Calculated results with some random noise added

| compound | space group | case | method | remark | result |
|---|---|---|---|---|---|
| TiO2 | - | Zn(i)^+2, anatase | approximate HSE06 | - | migration energy (in all three dimensions) 1.6 eV |
| BN | F-43m | interstitial In diffusion, zinc-blende, charge +1 | approximate r2SCAN | - | kinetic barrier to long-range diffusion (in all three dimensions) 6.24 eV |
| HfO2 | Pca21 | Ag_i in the +1 charge state, polar orthorhombic | approximate r2SCAN | - | migration barrier (along [0 0 1]) 1.07 eV |
| wurtzite AlN | - | single C atom replacing N and one B atom in place of a host Al atom side by side | approximate HSE06 | B_Al–C_N(+3) has rearranged away from the named sites | charge transition level (+3/+2) below the conduction band minimum 4.98 eV |
| α-quartz SiO2 | P3221 | nearest-neighbour configuration of Ga on the Si sublattice and a single C atom replacing O | approximate HSE06 | C_O–Ga_Si(+3) can rearrange into a lower defect; C_O–Ga_Si(+3) may not be converged; C_O–Ga_Si can rearrange into a lower defect; the host may rearrange around C_O–Ga_Si(+3) | complex binding energy, C_O(+2) + Ga_Si(+1) → C_O–Ga_Si(+3) 6.27 eV |
| beta-Si3N4 | P63/m | C at a site normally held by N next to Al occupying one Si site | approximate HSE06 | - | equilibrium binding energy at mid-gap -1.38 eV |
| zircon, ZrSiO4 | - | P substituting for Si directly beside interstitial H | approximate HSE06 | - | +2/0 ionization level above the VBM 3.9 eV |
| 4H-SiC | - | vacancy left by a missing Si atom as a nearest neighbour of the Mg_Si substitutional defect | approximate HSE06 | Mg_Si–v_Si(-4) may not be converged; Mg_Si–v_Si can rearrange into a lower defect; v_Si can rearrange into a lower defect | binding energy (positive if they attract) (Mg_Si(-2) + v_Si(-2) → Mg_Si–v_Si(-4)) -1.69 eV |